Machine-learning estimates, not calculations

Compound	Space group	Case	Theory	Result
rock-salt MgO	-	Cu interstitial beside Sc replacing a Mg atom	estimated HSE06	pair binding energy at total charge +3 -0.87 eV
monoclinic HfO2	P21/c	one S atom in place of a host O atom and C on the Hf sublattice side by side	ML-HSE06	energy gain upon C_Hf(0) + S_O(+6) → C_Hf–S_O(+6) 3.97 eV